Learned estimates of DFT results (not first-principles results).

formula, symmetry, case, method, remark, result
monoclinic NiCa2TeO6, "C2/m, No. 12", -, ML-r2SCAN+U, without LO-TO splitting, ω_max(Γ) 738 cm-1
Mg6TiO8, Fm-3m, Li on Mg's site, ML-HSE, further charges may be stable, transition level ε(-1/0) measured from the VBM 0.62 eV
TiO2, P21/c, F on O's site, ML-r2SCAN with HSE06 band edges, further charges may be stable, transition level ε(0/+1) measured from the VBM 3.34 eV
rhombohedral ZnNi2Ba2, "R-3m, No. 166", -, ML-r2SCAN+rVV10, -, Drude plasma frequency 3.32 eV
monoclinic HfSc5C4, "C2/m, No. 12", -, ML-r²SCAN, -, predicted bandgap 0.00 eV
bilayer of NbPdS2, -, -, ML-r2SCAN+rVV10, this method failed a lab check, work of separation W_sep 0.433 J m⁻²
tetragonal RuZr2Hf2, "I4/mmm, No. 139", (001) surface, an ML model of the study of adsorption in HSE06 (starting from r2SCAN's structures), -, hydrogen adsorption energy calculated with the HSE06 hybrid functional -0.93 eV
Ir (111) coating on LaAlO3 (10−10), -, -, ML-r2SCAN+rVV10 with HSE06 band edges, -, n-type Schottky barrier height 2.57 eV
tetragonal Ag2ZnGeAs2Se9, "I-4, No. 82", -, ML-r2SCAN+rVV10, -, "κ_L (avg., isotopically pure, 300 K, r2SCAN-BTE) 0.65 W m⁻¹ K⁻¹"
PrN0.14O1.29/Si3Ge insulator-semiconductor interface, -, -, ML-r2SCAN with hybrid band edges, a learned potential made the glass; this method failed a lab check; 4f levels left out, CBO (insulator minus the semiconductor) 1.47 eV
monoclinic LiRbCs4Sb2Br12, "Pc, No. 7", -, ML-r2SCAN+rVV10, -, formation energy from the elements -1.52 eV atom⁻¹
triclinic VH3C7O3, "P-1, No. 2", -, ML-HSE, -, predicted bandgap 2.65 eV
ML ZrS2/TiSe2 interface, -, -, ML-r2SCAN+rVV10 with HSE06 band edges, this method failed a lab check, n-type Schottky barrier height 0.48 eV
Cu2ScGaO4, P-3m1, Ga on Sc's site, ML-r2SCAN with HSE06 band edges, further charges may be stable, transition level ε(0/+1) measured from the VBM 0.10 eV
orthorhombic CuZn2La2N4O16, "Cmcm, No. 63", -, ML-r2SCAN+U, -, m_h* 8.5 m₀
amorphous Sb49Zr27Se24, -, -, ML-r2SCAN+rVV10, a learned potential made the glass, density (d) 6.02 g/cm^3